compound, space group, functional, remark, log-log slope of magnetic moment versus volume
tetragonal Zr4MoHf5, P4/mmm, ML-r²SCAN, -, 4.97
K2SrNi(NO2)6, Fm-3, ML-r2SCAN+U, -, -0.05
cubic cobalt thiogallate, Fd-3m, ML-r²SCAN, -, 0.23
hexagonal YScCu2Ga2, P-6m2, ML-r²SCAN, -, -0.42
Sr2NiReO6, I4/m, ML-r2SCAN+U, -, 0.08
Ni3In2Si2, R3, ML-r²SCAN, -, 2.49
cubic CrMg6, Fm-3m, ML-r²SCAN, -, 0.51
Y7Mn10Fe8Si14Ge, P3m1, ML-r²SCAN, -, 1.16
Nb3Ir, Immm, ML-r²SCAN, -, 6.03
Ba6NiIr2O12, C2/m, ML-r²SCAN, -, 0.16
rhombohedral Co2NiIrGa4, R-3m, ML-r²SCAN, -, 1.24
tetragonal Zn4Fe12CN3, I4/m, ML-r²SCAN, -, 0.87
orthorhombic ErCrRh4, Pbam, ML-r²SCAN, 4f moments left out, 1.32
rhombohedral In2FeCo3, R-3m, ML-r²SCAN, -, 0.67
tetragonal Cr2Pt8Sb, P4/mmm, ML-r²SCAN, -, 0.65
monoclinic Y4Hf8In4Co4Sn, P2/m, ML-r²SCAN, -, 3.08